Surrogate-model predictions for possibly hypothetical materials (not first-principles results).

ML-r²SCAN predicts that TaLa3 (I4/mmm, no. 139) has a least unscreened plasma energy over polarisations of 3.33 eV.